Output of a DFT surrogate (not simulated directly):

Within ML-r²SCAN, Zr2GaAl3 in R-3m is found to have an elastic constant (C44) of 101.2 GPa. Within ML-r²SCAN, Li₂PbTa₂O₇ in P1 is found to have an elastic constant (C44) of 68.0 GPa. Within ML-r²SCAN, BaZr₃Sc₃B₁₂N₄ in P3m1 is found to have an elastic constant (C44) of 153.4 GPa. Sr2YGa2Si2 in Immm was studied in ML-r²SCAN, where its elastic constant (C44) equals 36.4 GPa. Lu₂Zr₂O₇ in Fd3̄m was studied in ML-r²SCAN, where its elastic constant (C44) equals 88.2 GPa. Sr₂N₇I in P2₁3 was studied in ML-r2SCAN+rVV10, where its elastic constant (C44) equals 13.7 GPa. Within ML-r²SCAN, YHfCo₂ in P4/mmm is found to have an elastic constant (C44) of 60.0 GPa. Within ML-r²SCAN, SrCu₂Co₉ in P6̄2m is found to have an elastic constant (C44) of 54.2 GPa. Ba9Zn3InNi in P1 was studied in ML-r2SCAN+rVV10, where its elastic constant (C44) equals 6.8 GPa. Within ML-r²SCAN, Al2In3CuGe3 in P3m1 is found to have an elastic constant (C44) of 18.7 GPa. Y3As5 in Pm-3m was studied in ML-r²SCAN, where its elastic constant (C44) equals 27.1 GPa. Ba₄CuFe₃O₁₂ in R3̄m was studied in ML-r2SCAN+U, where its elastic constant (C44) equals 44.5 GPa. Within ML-r2SCAN+U, HoCrTeO6 in P-31c is found to have an elastic constant (C44) of 90.1 GPa. Sr₄FePd₃Pt₂Rh in P6̄ was studied in ML-r²SCAN, where its elastic constant (C44) equals 31.5 GPa. Within ML-r2SCAN+rVV10 and r2SCAN, GeP₂S₆ in R3 is found to have an elastic constant (C44) of 9.2 GPa. Within ML-r²SCAN, Sc2RhIr in Fm-3m is found to have an elastic constant (C44) of 73.2 GPa.